Properties predicted by machine learning (not calculations)

When TaCr(AsO₄)₃ (R3c, No. 161) is calculated with ML-DFT-HSE06, the optical dielectric constant is 3.60.
We ran an ML model of a dielectric-dependent hybrid + SOC on the β-Al₀.₂₅In₀.₅Ga₁.₂₅O₃/β-AlIn₀.₅Ga₀.₅O₃ heterojunction, strained to β-AlGaO₃ (010) (remark: this method failed a lab check) and found that its CBO (β-AlIn₀.₅Ga₀.₅O₃ relative to β-Al₀.₂₅In₀.₅Ga₁.₂₅O₃) is 0.35 eV.
When amorphous Sb32Ge17S39Se12 is calculated with ML-r²SCAN+rVV10 (remark: a learned potential made the glass), the formation energy relative to the pure elements is -0.15 eV per atom.
We ran ML-r²SCAN with HSE06 band edges on a film of LaSi on GaN (0001) (remark: this method failed a lab check) and found that its n-SBH is 0.42 eV.
When a-Te₄₄Ge₃₉Se₁₃As₄ is calculated with ML-r²SCAN with HSE06's shift (remark: a learned potential made the glass; this method failed a lab check), the predicted band gap energy by the Tauc method is 0.53 eV.
We ran ML-r²SCAN+rVV10 with HSE06 band edges on the SnO₂ (101)–Ag (001) interface and found that its n-SBH is -0.12 eV.
When a film of V on ZnO (000-1) is calculated with ML-r²SCAN with HSE06 band edges (remark: this method failed a lab check), the n-SBH is -0.06 eV.
When an amorphous SiO₂–HfO₂ dielectric stack incorporating a layer of Al–Tl–O with cation fractions of 50% Al and 50% Tl is calculated with ML-DFT-r2SCAN (remark: a learned potential made the glass; this method failed a lab check; the HfO2 is largely crystalline), the change in threshold voltage is -0.729 V.
When Y₂Ag₂Se₃SO₁₆ (I4mm, No. 107) is calculated with ML-DFT-HSE06, the predicted Eg is 4.02 eV.
We ran ML-r²SCAN+rVV10 on Sb₄Os (P-3m1, No. 164) and found that its formation energy is 0.06 eV per atom.
When V_Sr migration in Sr₃Ce(CN₂)₂F₅ (Cm, No. 8) (ion charge: 2, path: the easiest) is calculated with ML-r²SCAN on a learned potential's paths, the diffusion energy barrier is 1.22 eV.
We ran ML-HSE06 + SOC on the InSb/In₀.₄₃₇₅Ga₀.₅₆₂₅As₀.₃₁₂₅Sb₀.₆₈₇₅ heterojunction, strained to In₀.₈₇₅Ga₀.₁₂₅As (001) (remark: this method failed a lab check) and found that its VBO (InSb relative to In₀.₄₃₇₅Ga₀.₅₆₂₅As₀.₃₁₂₅Sb₀.₆₈₇₅) is 0.41 eV.
When NaMnF₄·H₂O (C2/c, No. 15) is calculated with ML-r²SCAN+U (remark: without LO-TO splitting), the top zone-centre optical mode is 3733 1/cm.
When Al (111) deposited on InBi (102) is calculated with ML-r²SCAN+rVV10 (remark: this method failed a lab check), the work per unit area to separate the interface into two free surfaces is 0.91 J/m².
When CsTl₂NbO₄ (Pmn2₁, No. 31) is calculated with ML-DFT-HSE06, the optical dielectric constant is 3.71.
We ran ML-r²SCAN with HSE06's shift on amorphous Y76P14B10 oxide (remark: a learned potential made the glass; this method failed a lab check) and found that its predicted band gap energy by the Tauc method is 5.73 eV.
We ran ML-DFT-r2SCAN on NaOGe (P4/nmm) and found that its compression modulus is 48.3 GPa.
When K0.5Ag0.5NbO3/BaSn0.25Ti0.75O3 on SrHf0.25Ti0.75O3(001) is calculated with an ML model of a dielectric-dependent hybrid + SOC (remark: this method failed a lab check), the CBO (BaSn₀.₂₅Ti₀.₇₅O₃ relative to K₀.₅Ag₀.₅NbO₃) is 0.48 eV.
When an amorphous SiO₂–HfO₂ dielectric stack incorporating a layer of P–V–O with cation fractions of 50% P and 50% V is calculated with ML-DFT-r2SCAN (remark: a learned potential made the glass; this method failed a lab check; the HfO2 is largely crystalline), the change in threshold voltage is -0.387 V.
We ran ML-DFT-r2SCAN on Ga23O27N5 (P1) and found that its formation energy is -1.79 eV per atom.
We ran ML-DFT-r2SCAN on Ti2CuAu (P4/nmm) and found that its predicted Eg is 0.00 eV.
We ran ML-DFT-r2SCAN on BaAlZn₂FeSiPt (Pm, No. 6) and found that its predicted Eg is 0.00 eV.
When CdBe₄S₅ (P2₁, No. 4) is calculated with ML-DFT-r2SCAN, the formation energy is -1.10 eV per atom.
When SrMg₆Cu₂ (P4/mmm, No. 123) is calculated with ML-DFT-r2SCAN, the plasma energy is 6.33 eV.